# Machine-learning estimates for real and hypothetical materials

With ML-r2SCAN meta-GGA, we obtain for LaMg2Cu9 (P63/mmc) a modulus of rigidity of 41 GPa.